Rough figures, taken from calculations and perturbed at random

approximate HSE06 gives lutetium on the hafnium site paired with a nitrogen atom occupying an oxygen site in monoclinic HfO2 (remark: the host may rearrange around Lu_Hf–N_O(+1)) a thermodynamic charge transition level (+1/-2) from the valence band of 1.73 eV.